Surrogate-model predictions for real and hypothetical materials (not calculations).

Within ML-DFT (r2SCAN), Ti4TeSe7 (P3m1) is found to have an E_f of -1.23 eV/atom.